The following values are all machine-learning estimates of the named functional's results, rather than calculations or measurements. Some random noise has been added.

ML-predicted r2SCAN puts the separation energy per unit area (after relaxation, impurity kept on the side that minimizes the energy) for Mo-ended SrMoO3(001) (cubic perovskite structure) covered first with C at 1 monolayer coverage and then with Mo(110) (remark: not checked against measurements) at 1.4 J/m².
Within ML-predicted HSE06, the full dissociation energy (cost of separating the cluster into a vacancy and individual dopants, all neutral) for a vacancy whose nearest neighbours include one N and one Al in Ge comes to 2.2 eV.
ML-predicted r2SCAN puts the bulk-to-interface transfer energy (dopant energy at the best interface site minus that in the semiconductor) for the Sc/SiGe(110) interface with one Be atom in place of a host Si atom (remark: an idealized interface) at -0.62 eV.
Property: dopant segregation energy (positive if the dopant prefers the semiconductor interior to every interface site); system: the Cl interstitial at the junction of Sb and Ge(110) (remark: an idealized interface); ML-predicted r2SCAN value: -3.6 eV.
The ML-predicted r2SCAN+rVV10 data give the relaxed adhesion energy (work per area to split the interface, minimized over which surface keeps the impurity) for the Au(001)/CrB-type VB(111) stack with S at 11.4 atoms per nm² between the layers (remark: this method has passed no lab check, and failed one on pairs that react) as 0.96 J/m².
The table lists the ML-predicted HSE06 attachment energy (one extra neutral interstitial joining a neutral cluster, positive if bound) for a monovacancy with three Se substituted in its first shell in Si after capturing a single Ta interstitial as about 1.86 eV.
[ML-predicted HSE06] The pair binding strength (energy by which the neutral pair lies below its separate neutral constituents) for Br occupying one O site in the first coordination shell of the Fe interstitial in θ-Al2O3 is -0.8 eV.
With ML-predicted HSE06, the pairwise binding energy for a defect pair in zinc-blende ZnTe with Mo substituting for Zn next to Zr on the Zn sublattice (remark: all defects neutral) is 0.75 eV.
Based on ML-predicted HSE06, the complex binding energy (sum of the two neutral formation energies minus that of the neutral pair) for a single Ru interstitial and Sc at an interstitial site side by side in zinc-blende AlAs is estimated at 1.41 eV.
